Rough figures, taken from calculations and perturbed at random.

Modelling vacancy-mediated molybdenum diffusion on the niobium sublattice in bcc Nb (Im-3m, cubic) with approximate r2SCAN meta-GGA, one finds that the Eb (solute–vacancy, positive = attractive) is about 0.0 eV.
If approximate r2SCAN meta-GGA is used for Pt migration by the vacancy mechanism in Ti (P63/mmc, hcp, on Ti's site, paired with a vacancy of Ti), the resulting Eb (solute–vacancy, positive = attractive) is about 0.20 eV.
Within the approximate r2SCAN meta-GGA approximation, the Eb (solute–vacancy, positive = attractive) for vacancy-mediated palladium diffusion on the silver sublattice in fcc Ag (Fm-3m, cubic) takes the value 0.00 eV.
When vacancy-mediated zinc diffusion on the tungsten sublattice in bcc W (Im-3m, cubic) is treated with approximate r2SCAN meta-GGA, the Eb (solute–vacancy, positive = attractive) is 0.3 eV.
For vacancy-mediated nickel diffusion on the titanium sublattice in hcp Ti (P63/mmc, hexagonal), the approximate r2SCAN meta-GGA Eb (solute–vacancy, positive = attractive) is 0.1 eV.
The approximate r2SCAN meta-GGA value of the Eb (solute–vacancy, positive = attractive) for vacancy-mediated germanium diffusion on the iridium sublattice in fcc Ir (Fm-3m, cubic) is 0.4 eV.
[approximate r2SCAN meta-GGA] The Eb (solute–vacancy, positive = attractive) for Si migration by the vacancy mechanism in Au (Fm-3m, fcc, on Au's site, paired with a vacancy of Au) is about 0.26 eV.
Result for vanadium migration by the vacancy mechanism in Au (Fm-3m, fcc, on Au's site, paired with a vacancy of Au), approximate r2SCAN meta-GGA level, Eb (solute–vacancy, positive = attractive): about 0.05 eV.
Using approximate r2SCAN meta-GGA, we find that the Eb (solute–vacancy, positive = attractive) for vacancy-mediated indium diffusion on the aluminum sublattice in fcc Al (Fm-3m, cubic) is about 0.24 eV.
For the Eb (solute–vacancy, positive = attractive) of vacancy-mediated chromium diffusion on the nickel sublattice in fcc Ni (Fm-3m, cubic), approximate r2SCAN meta-GGA yields about -0.05 eV.
Estimated Eb (solute–vacancy, positive = attractive) for vacancy-mediated gold diffusion on the niobium sublattice in bcc Nb (Im-3m, cubic) (approximate r2SCAN meta-GGA): about 0.25 eV.
Next is vacancy-mediated zinc diffusion on the nickel sublattice in fcc Ni (Fm-3m, cubic), where approximate r2SCAN meta-GGA puts the Eb (solute–vacancy, positive = attractive) at 0.09 eV.
System: vacancy-mediated ruthenium diffusion on the tungsten sublattice in bcc W (Im-3m, cubic); functional: approximate r2SCAN meta-GGA; Eb (solute–vacancy, positive = attractive): 0.5 eV.
If approximate r2SCAN meta-GGA is used for vacancy-mediated magnesium diffusion on the tantalum sublattice in bcc Ta (Im-3m, cubic), the resulting Eb (solute–vacancy, positive = attractive) is 0.3 eV.
The table lists the approximate r2SCAN meta-GGA Eb (solute–vacancy, positive = attractive) for vacancy-mediated palladium diffusion on the nickel sublattice in fcc Ni (Fm-3m, cubic) as about 0.12 eV.
The entry for Ga migration by the vacancy mechanism in Nb (Im-3m, bcc, on Nb's site, paired with a vacancy of Nb) records the approximate r2SCAN meta-GGA Eb (solute–vacancy, positive = attractive) as 0.47 eV.
